Surrogate-model predictions for known or invented materials.

LaHfZrSiON glass (29.4 at.% La, 4.3 at.% Hf, 3.9 at.% Zr, 1.6 at.% Si, 55.4 at.% O and 5.5 at.% N) by ML-r²SCAN (remark: a learned potential made the glass) → low-frequency dielectric constant 25.5
In7FeO12 (indium iron oxide) (C2/c, monoclinic), neutral O monovacancy (V_O), oxygen chemical potential at its upper limit by ML-r²SCAN → E_form 3.93 eV
Sb(0001)/NiGe(210) interface by ML-r²SCAN+rVV10 (remark: this method failed a lab check) → ideal work of separation 0.95 J/m^2
AgBe2BiTe4 (silver beryllium bismuth telluride) (Imm2, orthorhombic), at T = 300 K by ML-r²SCAN → monoisotopic lattice thermal conductivity 2.28 W m⁻¹ K⁻¹
Bi2Se3(0001) contacted by Fe3Si(111) by ML-r²SCAN+rVV10 with HSE06 band edges (remark: this method failed a lab check) → electron Schottky barrier -0.58 eV
indium zinc aluminum tin oxide glass (Zn/(In+Zn+Al+Sn) = 0.32, Al/(In+Zn+Al+Sn) = 0.24, Sn/(In+Zn+Al+Sn) = 0.1) by ML-r²SCAN+rVV10 (remark: a learned potential made the glass) → Young's modulus E 112 GPa
La-Pt-Cu compound La4PtCu3 (Pmm2, orthorhombic) by ML-r²SCAN → plasma frequency 3.64 eV
Si3Rh4(001) surface (I4/mmm, tetragonal) by ML-r²SCAN → electron work function 4.70 eV